Neural-network predictions for materials that may not exist (not first-principles results)

amorphous Al2O3 with a crystalline MoTaC2 metal gate, with 2 O/nm² at the interface by ML-DFT (r2SCAN) (remark: a learned potential made the glass; this method failed a lab check) => effective workfunction Φ_eff 5.09 eV
amorphous Zr75Ge17Al8 oxide by ML-r2SCAN with HSE06's shift (remark: a learned potential made the glass; this method failed a lab check) => estimated optical band gap Eg from the Tauc plot 5.18 eV
amorphous Al2O3 with a largely disordered ZnZr metal gate by ML-DFT (r2SCAN) (remark: a learned potential made the glass; this method failed a lab check) => effective workfunction Φ_eff 3.69 eV
SrRhPt2 [P4/nmm] by ML-r2SCAN+rVV10 => ħω_p 4.21 eV
CsF(100)/MoSe2(0001) heterojunction, coincidence cell 2 by ML-r2SCAN+rVV10 with HSE06 band edges => valence band lineup (CsF measured from MoSe2) -1.82 eV
Y2Zn6Cu [R-3m] by ML-DFT (r2SCAN) => estimated E_gap 0.00 eV
SnPt2O6 [P-1] by ML-DFT (r2SCAN) => bulk modulus B 90 GPa
Zr3Ru2Zn [P4/mmm] by ML-DFT (r2SCAN) => modulus of rigidity 74 GPa
Re2P on SiGe(001) by ML-r2SCAN with HSE06 band edges (remark: this method failed a lab check) => φBn 0.70 eV
Ta2CoGa2 [P21] by ML-DFT (r2SCAN) => ħω_p 1.97 eV
MoRh2Ir [P63/m] by ML-DFT (PBEsol) => bulk resistivity at room temperature 22.1 μΩ-cm
La7Si6Pd19Au [P42/mnm] by ML-DFT (r2SCAN) => bulk modulus B 125 GPa
In0.4375Ga0.5625As0.1875P0.8125/In0.25Al0.75As0.375Sb0.625 on InP(001) by ML-HSE06+SOC (remark: this method failed a lab check) => conduction band lineup (In0.25Al0.75As0.375Sb0.625 measured from In0.4375Ga0.5625As0.1875P0.8125) 0.55 eV
YScO3(001)/AgCd2GaS4(110) junction by ML-r2SCAN+rVV10 (remark: this method failed a lab check) => ideal work of separation 0.89 J/m²
CsNiFeF6 [Imma] by ML-r2SCAN+U => bulk modulus B 62 GPa
Na5AgGe2O7 [C2/c] by ML-DD-r2SCANH with spin-orbit coupling => estimated E_gap 4.87 eV